Machine-learning estimates, not calculations

{"formula": "HfO2", "sg": "P21/c", "case": "Si_O bound to a nearest-neighbour O vacancy [0], monoclinic", "xc": "surrogate HSE06", "migration enthalpy [eV]": 2.94}
{"formula": "ZrO2", "sg": "P42/nmc", "case": "N interstitial, q = -1, tetragonal", "xc": "ML-estimated r2SCAN", "migration energy [eV]": 1.11}
{"formula": "SiC", "case": "substitutional Nb on the Si sublattice diffusing with a Si vacancy with charge -1, 3C", "xc": "ML-HSE06", "kinetic barrier to long-range diffusion [eV]": 4.79}
{"formula": "indium(III) phosphide", "case": "diffusion of interstitial vanadium, q = +1", "xc": "ML-DFT-r2SCAN", "migration barrier [eV]": 1.04}
{"formula": "gallium oxide (Ga2O3)", "sg": "C2/m", "case": "diffusion of interstitial vanadium, β-phase, charge state +5", "xc": "surrogate r2SCAN", "migration barrier [eV]": 1.1}
{"formula": "YOF", "sg": "R-3m", "case": "Si migration by the interstitial mechanism, rhombohedral, charge 0", "xc": "ML-HSE06", "rate-limiting migration barrier [eV]": 1.32}
{"formula": "hexagonal lanthanum oxide", "sg": "#164", "case": "vanadium diffusing interstitially, singly positive", "xc": "estimated r2SCAN", "migration barrier [eV]": 1.23}
{"formula": "garnet Y3Al5O12", "case": "Ru in interstitial configuration [+4]", "xc": "ML-estimated r2SCAN", "long-range migration barrier [eV]": 1.59}
{"formula": "zircon, ZrSiO4", "case": "Ga interstitial in charge state +3", "xc": "ML-r2SCAN", "migration barrier [eV]": 0.33}
{"formula": "orthorhombic YF3", "case": "Sc_int^+3", "xc": "ML-r2SCAN", "rate-limiting migration barrier [eV]": 1.75}
{"formula": "LaAlO3", "case": "Pt_int(0), rhombohedral", "xc": "surrogate r2SCAN", "migration barrier [eV]": 1.4}
{"formula": "MgO", "sg": "Fm-3m", "case": "cobalt migration by the interstitial mechanism, rock-salt, charge +3", "xc": "ML-predicted r2SCAN", "long-range migration barrier [eV]": 1.01}
{"formula": "quartz-type GeO2", "case": "Ba interstitial [+2]", "xc": "surrogate r2SCAN", "hopping barrier for long-range diffusion [eV]": 0.45}
{"formula": "In2O3", "sg": "Ia-3", "case": "0 state of W(In) diffusing via V(In), bixbyite", "xc": "ML-r2SCAN", "migration enthalpy [eV]": 3.23}
{"formula": "ZnSe", "case": "W_Zn-V_Zn pair, q = -1, zinc-blende", "xc": "ML-estimated r2SCAN", "energy barrier for diffusion (excluding formation) [eV]": 1.76}
{"formula": "α-Al2O3", "case": "+1 state of N atom at an interstitial site", "xc": "estimated HSE06", "migration energy [eV]": 2.76}